ML estimates for real and hypothetical materials (not first-principles results)

Calculations on the amorphous SiO2/Al3W interface with ML-r2SCAN (remark: a learned potential made the glass) yield a work of separation W_sep without relaxation of 0.67 J m⁻².